Estimated by a model fitted to DFT

Task: estimate the ML-HSE06 result for a nearest-neighbor pair of an extra, interstitial Na atom and Be on the Si site in 4H-SiC.
Answer: binding energy when E_F lies at the conduction band's bottom 1.7 eV

Task: estimate the surrogate HSE06 result for a complex of a Sc substitutional on Hf and vanadium in an interstitial position in monoclinic hafnia in P2₁/c.
Answer: E_bind for (Sc_Hf-vanadiumᵢ)[2+] from Sc_Hf[-] + vanadiumᵢ[3+] (energy cost of separating the pair) 1.14 eV

Q: What does ML-predicted HSE06 give for Sr occupying one Al site next to Y substituting for Al in α-Al2O3 (remark: shallow levels aren't counted)?
A: The energy of the 0/-1 transition above the valence band top is 1.3 eV.

Q: What does ML-HSE06 give for the 1NN complex of a single K interstitial with substitutional Cl on the O site in monoclinic ZrO2?
A: The reaction energy gain for Cl_O(0) + K_i(+1) → Cl_O–K_i(+1) is 0.18 eV.